{"compound": "two-layer TiTeS", "method": "ML-r2SCAN+rVV10", "remark": "this method failed a lab check", "work of separation [J/m²]": 0.319}
{"compound": "Ca2Fe3AgSb4", "space_group": "P-4m2", "method": "ML-r2SCAN", "shear modulus [GPa]": 21.6}
{"compound": "MgPSeS2", "space_group": "Amm2, #38", "method": "ML-HSE06", "estimated band gap [eV]": 3.26}
{"compound": "Y3Rh2AgIn3", "space_group": "P-62m", "method": "ML-r2SCAN", "phonon-limited resistivity at 300 K [μΩ cm]": 41.8}
{"compound": "C12H10FN3O", "space_group": "P2_1, #4", "method": "ML-r2SCAN+rVV10", "static dielectric constant": 3.89}
{"compound": "Gd3BiO7", "space_group": "P-1, #2", "system": "(001) face", "method": "ML-r2SCAN", "surface energy [J/m2]": 1.09}
{"compound": "CsAg2TaSe4", "space_group": "F-43m, #216", "method": "ML-r2SCAN+rVV10", "hole mass [m_e]": 0.85}
{"compound": "glassy selenium-sulfur (39 at.% Se and 61 at.% S)", "method": "ML-r2SCAN+D3", "remark": "a learned potential made the glass", "estimated gap without tail states [eV]": 2.12}
{"compound": "Mg3TeSe2", "space_group": "Cc", "method": "ML-HSE06", "estimated band gap [eV]": 3.26}
{"compound": "melt-quenched amorphous molybdenum-aluminum-boron (63 at.% Mo, 4 at.% Al and 33 at.% B)", "method": "ML-r2SCAN", "remark": "a learned potential made the glass", "formation energy [eV/atom]": -0.05}
{"compound": "amorphous Zn91Sn9 oxide", "method": "ML-r2SCAN", "remark": "a learned potential made the glass", "static dielectric constant": 12.8}
{"compound": "Ta2Co3Ni2PdRu", "space_group": "Pnma, #62", "system": "(210) face", "method": "ML-r2SCAN", "work function [eV]": 4.75}
{"compound": "Si0.90625Sn0.09375/Cd0.5625Mg0.4375S on Ge0.90625Sn0.09375(001)", "method": "ML-HSE06 + spin-orbit coupling", "remark": "this method failed a lab check", "electron barrier from the first layer into the second [eV]": 0.26}
{"compound": "Y2ZrO", "space_group": "Cmmm, #65", "system": "(110) face", "method": "ML-r2SCAN", "work function [eV]": 3.19}
{"compound": "glassy Si-Sr-Mg-O (cation ratio Si:Sr:Mg = 47:31:22)", "method": "an ML model of a learned potential", "density [g/cm³]": 3.27}
{"compound": "Mn2Pd7", "space_group": "Fmmm", "system": "Mn and Pd on each other's sites, charge: 0", "method": "ML-r2SCAN", "energy to exchange two nearby atoms [eV]": 0.05}
{"compound": "fcc aluminium", "system": "Mn at infinite dilution", "method": "ML-r2SCAN", "heat of solution from its element [eV]": -0.61}
{"compound": "LaSb5O12(10-14)/BaSiF6(11-20) junction", "method": "ML-r2SCAN+rVV10", "remark": "this method failed a lab check", "work of separation [J/m²]": 0.47}
{"compound": "La4Zr3O12", "space_group": "R-3, #148", "system": "(0001) face", "method": "ML-r2SCAN", "surface energy [J/m2]": 0.92}
{"compound": "ScHf2Mo3", "space_group": "P-62m, #189", "method": "ML-r2SCAN", "plasma frequency [eV]": 4.06}
{"compound": "Cs2LiAc(BO3)2", "space_group": "Pbcm, #57", "system": "calculated at 300 K", "method": "ML-r2SCAN", "isotopically pure lattice thermal conductivity [W/(m K)]": 0.88}
{"compound": "ScCuIn", "space_group": "P-6m2, #187", "system": "(11-20) face", "method": "ML-RPBE", "adsorption energy of H by RPBE [eV]": -0.57}
{"compound": "BaGa2SiSe6", "space_group": "P1, #1", "system": "point defect Zn(Ba), at the allowed chemical potentials that minimize its formation energy", "method": "ML-r2SCAN with HSE06 band edges", "remark": "further charges may be stable", "formation energy with Fermi level in mid gap [eV]": 1.32}
{"compound": "C6H6AgNO2", "space_group": "P2_1/c, #14", "method": "ML-r2SCAN", "formation energy [eV/atom]": -0.22}
{"compound": "Sm3NbO4Br6", "space_group": "P6_3/m, #176", "method": "ML-HSE06", "electronic permittivity": 4.15}
{"compound": "Cr2Co2Ag3Bi2Au3", "space_group": "Cm, #8", "method": "ML-r2SCAN", "bulk modulus [GPa]": 95}
{"compound": "MnInNi3As3", "space_group": "Pbcm, #57", "method": "ML-r2SCAN", "shear modulus [GPa]": 48.3}
{"compound": "ordered Hg0.75Zn0.25Se", "space_group": "P-43m, #215", "system": "(Hg_Zn + Zn_Hg) defect complex, charge: 0", "method": "ML-r2SCAN", "energy to exchange two nearby atoms [eV]": 0.02}
{"compound": "P", "space_group": "Cmce", "system": "dilute Ru solute", "method": "ML-r2SCAN+rVV10", "heat of solution from its element [eV]": 0.59}
{"compound": "glassy germanium-antimony-tellurium-sulfur (9 at.% Ge, 13 at.% Sb, 73 at.% Te and 5 at.% S)", "method": "an ML model of a learned potential", "density [g/cm³]": 5.63}
{"compound": "TiAl(101) on Al-ended Ta2AlC(0001) (211 MAX structure)", "method": "ML-r2SCAN+rVV10", "remark": "this method failed a lab check", "work of separation [J/m²]": 3.37}
{"compound": "BaCu2Se2", "space_group": "Pnma", "system": "interstitial H", "method": "ML-HSE06", "remark": "further charges may be stable", "transition level above valence band (+1/0) [eV]": 0.49}